Learned estimates of DFT results for materials that may not exist (not calculations)

Crystal; Symmetry; Case; Functional; Defect formation energy [eV]
YbAg2Si; Pnma; neutral Si vacancy, Si-rich; ML-r2SCAN; 1.54
tetragonal Pt10Ir5Ti3Ca2; P-4m2; neutral vacant Ir site (Va(Ir)), under iridium-rich conditions; ML-r2SCAN; 0.83